Properties predicted by machine learning for real and hypothetical materials (not simulated directly).

When In2BAs3 in Imm2, orthorhombic is calculated with ML-r²SCAN, the modulus of elasticity in tension is 102 GPa.

When Ge3TiO8 in P-1, triclinic is calculated with ML-r²SCAN, the total intensity of the IR-active modes is 15181 km/mol.

We ran ML-r²SCAN on AlPd8Sb2 in Immm, orthorhombic and found that its mean imaginary part of the interband dielectric function from 800 to 2500 nm is 40.1.

When CoVMn2 in P4/mmm, tetragonal is calculated with ML-r²SCAN, the C13 is 84 GPa.

When RhLaSr3O6 in R-3c, rhombohedral is calculated with ML-PBEsol+U, the strongest IR peak position is 401 cm-1.

When Ag8Sc3Ni in P3m1, trigonal is calculated with ML-r²SCAN, the resistivity–mean free path product (ρλ) is 15.8 ×10⁻¹⁶ Ω m².

When Zn3MnAsS2Cl in P-1, triclinic is calculated with ML-r2SCAN shifted to the HSE06 gap, the birefringence at 589 nm is 0.120.

We ran ML-r²SCAN on Au3Pd4Mg2 in C2/m, monoclinic and found that its imaginary part of the dielectric function at 633 nm is 15.8.

We ran ML-r²SCAN on Pd2CsSi2 in I4/mmm, tetragonal and found that its reflectance (λ = 633 nm) is 51.8 %.

When Sn3Ta4Y2C3 in C2/c, monoclinic is calculated with ML-r²SCAN, the atomic volume is 17.4 Å^3/atom.

We ran ML-r2SCAN+rVV10 on Ac2ScTl3Se6 in C2/m, monoclinic and found that its estimated direct band gap with SOC is 1.79 eV.

When WY3C in Pm-3m, cubic is calculated with ML-r²SCAN, the reflectance (λ = 450 nm) is 45.6 %.

When Rh15Ga4CdZn3 in P3, trigonal is calculated with ML-r²SCAN, the bandwidth of hyperbolic dispersion is 0.000 eV.

We ran ML-r²SCAN on Ba2P2SeO10 in Pbca, orthorhombic and found that its electronic polarizability is 20.3 Å³ per formula unit.

We ran ML-r²SCAN on Co15NbGeAs4 in P4/mmm, tetragonal and found that its A_U is 0.42.

When amorphous Si52Sr39Sc9 oxide is calculated with ML-r2SCAN+rVV10 (remark: a learned potential made the glass), the mean number of nearest neighbours around a cation is 5.29.